Rough figures, taken from calculations and perturbed at random

Compound, Space group, Case, Functional, Remark, Result
beta-Ga2O3, C2/m, Zr on Ga's site next to Zr on Ga's site, approximate HSE, -, pair binding energy (positive = bound) for neutral pair from neutral constituents -0.27 eV
monoclinic ZrO2, P21/c, Zr-site Mg neighboring the F interstitial, approximate HSE, Mg_Zr–F_i(-1) can rearrange into a lower defect; Mg_Zr–F_i can rearrange into a lower defect; F_i can rearrange into a lower defect, pair binding energy (positive = bound) for Mg_Zr (q = 0) + F_i (q = -1) ⇌ (Mg_Zr-F_i) (q = -1) 1.35 eV